Values estimated by a neural network (not calculations).

| Formula | Symmetry | Case | Theory | Remark | Result |
|---|---|---|---|---|---|
| Cs₂GeS₄ | C2/m | - | ML-HSE06 | - | predicted band-gap energy 3.40 eV |
| Hf-ended SrHfO₃ (101) (orthorhombic perovskite structure) covered by Au (111) | - | - | ML-r²SCAN+rVV10 | this method failed a lab check | interfacial cleavage energy 1.02 J m⁻² |
| gallium zirconium nitride (Ga₂Zr₅N₃) | R3̄m | (011̄5) facet | ML-RPBE | - | E_ads(H) from RPBE -0.94 eV |
| amorphous Si85Hf15 oxynitride with 5% N | - | - | ML-r²SCAN+rVV10 | a learned potential made the glass | mass density (ρ) 3.15 g/cc |
| intermetallic Sc₁₂Cu₅In | Immm | - | ML-r2SCAN | - | modulus of rigidity 38.4 GPa |
| copper gallium tin selenide (CuGaSnSe₄) | I4̄ | - | ML-r²SCAN+rVV10 | - | κL (avg., isotopically pure, 300 K, r2SCAN-BTE) 5.8 W/m·K |
| ML WSSe (Se side down) in contact with IrTe₂ | - | - | ML-r²SCAN+rVV10 with HSE06 band edges | this method failed a lab check | electron injection barrier 1.45 eV |
| Ba₁₂Zn₂In₁₀Te₆S₂₃ | P312 | temperature: 300 K | ML-r²SCAN+rVV10 | - | lattice thermal conductivity κ_pure of isotopically pure material 0.83 W/m·K |
| lanthanum zirconium iron boride (La₂ZrFe₁₄B₄) | P3m1 | - | ML-r2SCAN | - | E_f -0.10 eV/atom |
| HoCoNiB2 | I-4m2 | - | ML-r2SCAN | - | K0 178 GPa |
| intermetallic LaFe₂Ga₉ | P6/mmm | - | ML-r2SCAN | - | E_f -0.24 eV/atom |
| intermetallic La₁₂Be₇AlNi₁₃ | P4/mmm | - | ML-PBEsol | - | E_f -0.28 eV/atom |
| Ta₄Sn₂GeC₂ | P6̄m2 | (202̄1) facet | ML-r2SCAN | - | surface energy 1.54 J m⁻² |
| MgBe4Hg3Te6S2 | C2/m | - | an ML model of an optimally tuned hybrid with spin-orbit coupling | - | predicted band-gap energy 1.94 eV |
| titanium gallium zinc tin oxide glass (Ti₀.₅₁Ga₀.₂₃Zn₀.₁₈Sn₀.₀₈O₁.₇₀₅) | - | - | ML-r²SCAN+rVV10 | a learned potential made the glass | energy of formation -2.67 eV/atom |
| β-Al₀.₂₅In₀.₅Ga₁.₂₅O₃/β-AlGaO₃ heterostructure, coherently strained to (2̄01)-oriented β-In₀.₂₅Ga₁.₇₅O₃ | - | - | an ML model of a dielectric-dependent hybrid with spin–orbit coupling | this method failed a lab check | hole barrier from β-Al₀.₂₅In₀.₅Ga₁.₂₅O₃ into β-AlGaO₃ 0.41 eV |
| amorphous Nb13Sb6Se81 | - | - | ML-r²SCAN with HSE06's shift | a learned potential made the glass; this method failed a lab check | predicted Tauc bandgap Eg 1.30 eV |
| TiNb2N | Cmmm | - | ML-r2SCAN | - | predicted band-gap energy 0.00 eV |
| calcium lead iodide (Ca₂PbI₆) | R3̄m | (202̄5) facet, from the bulk band edges | ML-HSE06 | - | ionization energy 6.75 eV |
| trigonal HfS₂ (0001)/cubic La₂Zr₂O₇ (110) heterostructure | - | - | ML-r²SCAN+rVV10 with HSE06 band edges | - | hole barrier from HfS₂ into La₂Zr₂O₇ -0.07 eV |
| aluminum (Al) | P6₃/mmc | Mg at infinite dilution | ML-r2SCAN | - | solution energy relative to the elemental solute 0.32 eV |
| Al₀.₃₁₂₅Ga₀.₆₈₇₅As/In₀.₁₂₅Al₀.₈₇₅P heterostructure, coherently strained to (001)-oriented Al₀.₅₆₂₅Ga₀.₄₃₇₅P | - | - | ML-HSE06 with spin–orbit coupling | this method failed a lab check | electron barrier from Al₀.₃₁₂₅Ga₀.₆₈₇₅As into In₀.₁₂₅Al₀.₈₇₅P -0.46 eV |
| zinc platinum oxide (Zn₂PtO₄) | P2/c | H on the O site | ML-r²SCAN with HSE06 band edges | further charges may be stable | (1+/0) donor level above the valence band 1.67 eV |
| MoIr on InAlAs2(001) | - | - | ML-r²SCAN with HSE06 band edges | this method failed a lab check | electron injection barrier 0.62 eV |